ML-r2SCAN+rVV10 predicts that hexagonal PtSn(10-10) on fcc Ag(100) has a work function of PtSn minus that of Ag of 0.2 eV.
ML-r2SCAN+rVV10 predicts that fcc Pt(110) on tetragonal ZrSiS(001) has a work function of Pt minus that of ZrSiS of 0.6 eV.